# A fitted model's guesses for possibly hypothetical materials

Q: What does ML-r²SCAN give for a single ruthenium impurity atom in elemental rhodium (Rh) (space group No. 225)?
A: The heat of solution from its element is 0.11 eV.

Task: estimate the ML-r²SCAN result for a single hafnium impurity atom in face-centered cubic platinum.
Answer: heat of solution from its element -4.50 eV

Q: What does ML-r²SCAN give for a single hafnium impurity atom in titanium (Ti) (space group No. 229)?
A: The heat of solution from its element is 0.30 eV.

Q: What does ML-r²SCAN give for a single iridium impurity atom in elemental tin (Sn) (space group No. 141)?
A: The heat of solution from its element is 0.24 eV.

Q: What does ML-r²SCAN give for a dilute Ca solute in Pd (space group Fm-3m)?
A: The heat of solution from its element is -1.88 eV.

Q: What does ML-r2SCAN+rVV10 give for a dilute Mo solute in Sb (space group R-3m)?
A: The heat of solution from its element is 2.26 eV.

Task: estimate the ML-r²SCAN result for a single zirconium impurity atom in nickel (Ni) (space group No. 194).
Answer: heat of solution from its element -0.73 eV

Q: What does ML-r2SCAN+rVV10 give for a single arsenic impurity atom in cobalt metal (Co) (space group No. 166)?
A: The heat of solution from its element is 0.03 eV.